# Values estimated by a neural network for real and hypothetical materials

formula, symmetry, system, functional, result
Ca2ThIr2, I4/mmm, (101) surface, an ML model of the study of adsorption in HSE06+D4 (starting from r2SCAN's structures), E_ads(C) from HSE06+D4 2.43 eV
nickel disulfide, Pnnm, (010) surface, ML-RPBE, adsorption energy of atomic oxygen at the GGA-RPBE level 1.83 eV
FeCoSi, P6_3/mmc, (0001) surface, ML-RPBE, adsorption energy of atomic nitrogen at the GGA-RPBE level 0.11 eV
CuY2S4, Fd-3m, (100) surface, ML-RPBE, adsorption energy of atomic nitrogen at the GGA-RPBE level 1.40 eV